Estimates for ideal, clean interfaces

Al3Sc(111)/Al2O3(0001) (corundum type) was studied in ML-estimated r²SCAN+rVV10 (remark: this method failed a lab check: a work of adhesion's change between two substrates), where its work of separation equals 1.15 J/m².

Within ML-estimated r²SCAN+rVV10, rhombohedral CaPdF6(11-20) covered by cubic Pd3Sn(111) (remark: this method failed a lab check: work of separation) is found to have a work of separation of 1.08 J/m².

I-42d CuBS2(101) on C2/m Sc2Si2O7(110) was studied in ML-estimated r²SCAN+rVV10, where its work of separation equals 0.56 J/m².

Within ML-estimated r²SCAN+rVV10, monoclinic HgCdO2(11-1) covered by hexagonal Pt2Si3(10-10) (remark: this method failed a lab check: work of separation) is found to have a work of separation of 1.72 J/m².

Fm-3m Rh(111) on Im-3m Cr(100) was studied in ML-estimated r²SCAN+rVV10, where its work of separation equals 4.79 J/m².

K(110)/tugarinovite-type MoO2(−101) was studied in ML-estimated r²SCAN+rVV10 (remark: this method has passed no lab check, and failed one on pairs that react), where its work of separation equals 1.36 J/m².

Within ML-estimated r²SCAN+rVV10, cubic GaSb(110) covered by orthorhombic LaFeO3(100) is found to have a work of separation of 0.69 J/m².

Pm-3m TbZn(100) on Fm-3m VH2(111) was studied in ML-estimated r²SCAN+rVV10, where its work of separation equals 2.67 J/m².

Within ML-estimated r²SCAN+rVV10, rhombohedral Bi(0001) covered by cubic YPd3(110) is found to have a work of separation of 1.82 J/m².

Within ML-estimated r²SCAN+rVV10, Zn(0001)/α-MoB-type MoB(110) (remark: this method has passed no lab check, and failed one on pairs that react) is found to have a work of separation of 2.46 J/m².

Within ML-estimated r²SCAN+rVV10, Pnma Ir2Si(001) on P6/mmm NbB2(0001) is found to have a work of separation of 5.42 J/m².

Within ML-estimated r²SCAN+rVV10, orthorhombic LaLuO3(100) covered by cubic PdAs2(110) (remark: this method failed a lab check: work of separation) is found to have a work of separation of 1.13 J/m².

I-42d CuBS2(101) on P41212 SiO2(001) was studied in ML-estimated r²SCAN+rVV10, where its work of separation equals 1.49 J/m².

trigonal PtTe2(0001) covered by tetragonal Ta3B2(111) was studied in ML-estimated r²SCAN+rVV10, where its work of separation equals 2.13 J/m².

P-6m2 WC(11-20) on Fd-3m MgCu2(110) was studied in ML-estimated r²SCAN+rVV10, where its work of separation equals 3.6 J/m².

Within ML-estimated r²SCAN+rVV10, hexagonal Ti(10-11) covered by trigonal HfTe2(0001) is found to have a work of separation of 1.7 J/m².

cubic MgAg(110) covered by cubic Pd(100) was studied in ML-estimated r²SCAN+rVV10, where its work of separation equals 3.77 J/m².

orthorhombic ZnGeN2(010) covered by monoclinic Pd7Se2(001) was studied in ML-estimated r²SCAN+rVV10 (remark: this method failed a lab check: work of separation), where its work of separation equals 1.74 J/m².

cubic BaZrO3(100) covered by tetragonal InGaAs2(001) [zincblende (100)] was studied in ML-estimated r²SCAN+rVV10, where its work of separation equals 1.25 J/m².

Within ML-estimated r²SCAN+rVV10, I4/mcm CoSn2(101) on Fm-3m VH2(111) is found to have a work of separation of 1.41 J/m².

Within ML-estimated r²SCAN+rVV10, monoclinic AlNbO4(20-1) covered by tetragonal NiF2(100) is found to have a work of separation of 0.68 J/m².

trigonal Ti6O(0001) covered by trigonal Ti3O(0001) was studied in ML-estimated r²SCAN+rVV10, where its work of separation equals 4.69 J/m².

Fm-3m Cu(100) on Pc Ag2ZnSiO4(010) was studied in ML-estimated r²SCAN+rVV10 (remark: this method failed a lab check: work of separation), where its work of separation equals 1.74 J/m².

Within ML-estimated r²SCAN+rVV10, tetragonal InGaAs2(100) [zincblende (110)] covered by orthorhombic BaZnOS(010) is found to have a work of separation of 0.38 J/m².